Rough figures, taken from calculations and perturbed at random.

Approximate r2SCAN predicts the energy of the highest-lying transition state in which the impurity atom moves for C-vacancy-assisted migration of C-site O in cubic silicon carbide (F4̄3m, #216, 3C, q = +2) to be about 2.44 eV.
According to approximate r2SCAN+rVV10, the work per unit area to separate the interface into two free surfaces for a film of HgF₂(111) on BaCO₃(100) equals about 1.3 J/m².
The approximate r2SCAN lowest energy found at a separation of 4.54 Å relative to the nearest-neighbor pair (charge state +1) for N_O–V_O in cubic indium oxide is about 1.00 eV.
If approximate HSE06 is used for N_O–V_Al in α-alumina (remark: N_O–v_Al can rearrange into a lower defect), the resulting metastable charge-state transition level (+4/+3) under the CBM is about 6.6 eV.
Approximate r2SCAN | Sb_Ge–Si_Ge in diamond-cubic germanium | lowest energy found at a separation of 4.71 Å relative to the nearest-neighbor pair (charge state +1) | 0.04 eV
The short answer is that the approximate HSE06 binding energy Eb (energy released on pairing) for Al_Sn⁰ + N_O⁺⁴ -> (Al_Sn–N_O)⁺⁴ for Al_Sn–N_O in rutile tin dioxide (remark: N_O(+4) may not be converged; the host may rearrange around N_O(+4)) is 4.44 eV.
Note on the V_Zn defect in sphalerite (zinc sulfide): metastable charge-state transition level (0/-1) referenced to the VBM with approximate HSE06 is about 1.2 eV.
We report the approximate r2SCAN energy to transfer the dopant from the GaAs interior to the interface for sulfur occupying the arsenic site at the boundary between the Al₀.₅Ga₀.₅As layer and the underlying GaAs(001) (1.56×10¹⁴ per cm²) as -0.14 eV.
Our approximate HSE06 estimate of the migration barrier within the (0 0 1) plane for interstitial Fe diffusion in tetragonal ordered In₀.₅Ga₀.₅As (P4̄m2, #115, ordered zinc-blende, q = +1, unpaired electrons: 3) (remark: The search reached its limit of time before it had tried every likely hop, so a lower path is likelier than usual) is about 0.03 eV.
